Predictions of a model fitted to DFT for known or invented materials.

We ran ML-DFT-r2SCAN on Zr2Ni3Rh2 (space group P-62m, hexagonal) and found that its estimated band gap is 0.0 eV.

We ran ML-DFT-r2SCAN on Co2CuSn3 (space group P-3m1) and found that its estimated band gap is 0.0 eV.